Estimates for ideal, clean interfaces

trigonal zirconium diselenide (0001)/cubic boron phosphide (111)B interface by ML-r²SCAN+rVV10 -> interfacial work of separation 0.45 J m-2
titanium disilicide (001) [Fddd]/rhombohedral KNdS$_{2}$ (0001) interface by ML-r²SCAN+rVV10 (remark: this method failed a lab check: work of separation) -> interfacial work of separation 0.32 J m-2
Pb(001) on Si3N4(10−10) (β-silicon nitride structure) by ML-r²SCAN+rVV10 (remark: this method failed its lab check) -> interfacial work of separation 0.62 J m-2
trigonal AgScSe$_{2}$ (10-10)/tetragonal tellurium dioxide (110) interface by ML-r²SCAN+rVV10 -> interfacial work of separation 0.85 J m-2
cubic strontium titanate (100)/tetragonal InGaSb$_{2}$ (001) [zincblende (100)] interface by ML-r²SCAN+rVV10 -> interfacial work of separation 0.82 J m-2
tetragonal Y$_{2}$BiO$_{2}$ (101)/tetragonal Hf$_{5}$Te$_{4}$ (100) interface by ML-r²SCAN+rVV10 -> interfacial work of separation 1.17 J m-2
hexagonal lanthanum bromide (10-10)/cubic lithium sulfide (111) interface by ML-r²SCAN+rVV10 -> interfacial work of separation 0.22 J m-2
CsCl-type NdCd (110)/orthorhombic ruthenium diantimonide (110) interface by ML-r²SCAN+rVV10 (remark: this method failed a lab check: work of separation) -> interfacial work of separation 1.87 J m-2
rhombohedral Ba$_{2}$PCl (10-14)/rhombohedral AgScO$_{2}$ (01-12) interface by ML-r²SCAN+rVV10 -> interfacial work of separation 0.89 J m-2
Im-3m Mo(100) on Fm-3m CoSi2(111) by ML-r²SCAN+rVV10 -> interfacial work of separation 4.6 J m-2
Fm-3m YP(100) on P63/mmc NiSb(10-10) by ML-r²SCAN+rVV10 -> interfacial work of separation 0.82 J m-2
β-Mn-type Mo$_{3}$Al$_{2}$C (100)/wolframite indium niobate (11-1) interface by ML-r²SCAN+rVV10 (remark: this method failed a lab check: work of separation) -> interfacial work of separation 2.17 J m-2
α2-Ti$_{3}$Al (20-21)/fcc gold (100) interface by ML-r²SCAN+rVV10 -> interfacial work of separation 3.88 J m-2
Y(0001) on ZrN(110) (rock salt structure) by ML-r²SCAN+rVV10 (remark: this method has passed no lab check, and failed one on pairs that react) -> interfacial work of separation 3.47 J m-2
hexagonal tantalum diboride (0001)/Mn5Si3-type Y$_{5}$Si$_{3}$ (0001) interface by ML-r²SCAN+rVV10 -> interfacial work of separation 3.72 J m-2
Fm-3m PtIn2(111) on P4/nmm BiOI(001) by ML-r²SCAN+rVV10 (remark: this method failed a lab check: work of separation) -> interfacial work of separation 0.37 J m-2
hexagonal vanadium aluminum carbide (0001)/orthorhombic titanium digermanide (111) interface by ML-r²SCAN+rVV10 -> interfacial work of separation 3.93 J m-2
β-NaN$_{3}$ (01-12)/tetragonal Si$_{3}$Ge (210) [diamond structure (310)] interface by ML-r²SCAN+rVV10 -> interfacial work of separation 0.74 J m-2
cubic potassium hexachloropalladate(IV) (110)/cubic rubidium chloride (100) interface by ML-r²SCAN+rVV10 -> interfacial work of separation 0.17 J m-2
interface between tin (100) and wurtzite-structured zinc oxide (11−20) by ML-r²SCAN+rVV10 (remark: this method failed a lab check: a work of adhesion's change between two substrates) -> interfacial work of separation 0.88 J m-2
Fm-3m Ag(111) on Fddd TiGe2(010) by ML-r²SCAN+rVV10 -> interfacial work of separation 1.97 J m-2
rock-salt terbium nitride (100)/ferroelectric orthorhombic zirconia (100) interface by ML-r²SCAN+rVV10 -> interfacial work of separation 1.97 J m-2
hexagonal BaAg$_{5}$ (10-10)/fcc silver (110) interface by ML-r²SCAN+rVV10 -> interfacial work of separation 1.96 J m-2
monoclinic Ba$_{2}$ZnO$_{3}$ (001)/cubic sodium chloride (100) interface by ML-r²SCAN+rVV10 -> interfacial work of separation 0.46 J m-2
Cmcm Ta3N5(001) on R-3c CaCO3(10-14) by ML-r²SCAN+rVV10 -> interfacial work of separation 1.35 J m-2
cubic TbHg (100)/trigonal lanthanum oxide (01-11) interface by ML-r²SCAN+rVV10 (remark: this method failed a lab check: work of separation) -> interfacial work of separation 1.52 J m-2
oP$_{10}$-CrB$_{4}$ (100)/chalcopyrite zinc tin antimonide (100) interface by ML-r²SCAN+rVV10 (remark: this method failed a lab check: work of separation) -> interfacial work of separation 2.37 J m-2
Sb(0001) on MoC(10−11) (tungsten carbide structure) by ML-r²SCAN+rVV10 (remark: this method has passed no lab check, and failed one on pairs that react) -> interfacial work of separation 1.54 J m-2
Pmn21 WTe2(001) on I41/amd YSi2(101) by ML-r²SCAN+rVV10 -> interfacial work of separation 0.81 J m-2
interface between rhenium (0001) and ζ-Fe2N-structured ditungsten carbide (111) by ML-r²SCAN+rVV10 (remark: this method has passed no lab check, and failed one on pairs that react) -> interfacial work of separation 4.44 J m-2
bcc potassium (111)/hexagonal AuSn (0001) interface by ML-r²SCAN+rVV10 -> interfacial work of separation 1.37 J m-2
hexagonal holmium (10-11)/rock-salt gadolinium antimonide (100) interface by ML-r²SCAN+rVV10 -> interfacial work of separation 2.12 J m-2